Estimated by a model fitted to DFT

- hexagonal La2O3, Ag on La's site next to Lu on La's site: surrogate HSE06 binding energy, neutral complex from neutral partners 0.31 eV
- diamond-cubic Ge [Fd-3m], interstitial F and N substituting for Ge on neighbouring sites: ML-HSE06 binding energy (positive if they attract) (between neutral defects) 1.43 eV
- monoclinic HfO2, Na at an interstitial site with a single S atom replacing O as its nearest neighbour: ML-estimated HSE06 binding energy of the pair in charge state +5 -0.58 eV
- cubic BAs [F-43m], nearest-neighbour configuration of Ni occupying one B site and substitutional In on the B site: ML-HSE06 binding energy when E_F lies at mid-gap -0.03 eV
- romarchite (SnO), Zr on Sn's site next to interstitial Na: surrogate HSE06 binding energy (positive if they attract) (Zr_Sn(0) + Na_i(+1) → Zr_Sn–Na_i(+1)) 0.04 eV
- α-BeO, H at an interstitial site as a nearest neighbour of W occupying one Be site: estimated HSE06 binding energy (positive if they attract) (between neutral defects) 3.87 eV
- 2H-WS2 [P63/mmc], Ga occupying one W site adjacent to an extra H atom between lattice sites: ML-predicted HSE06 neutral-state association energy 1.89 eV
- zinc-blende GaAs, Cu-on-Ga substitution next to substitutional Cd on the Ga site: estimated HSE06 E_B (neutral) 0.19 eV